Machine-learning estimates (not simulated directly).

C10H6Cl3NO2S [P-1]; ML-HSE06; estimated band gap: 4.09 eV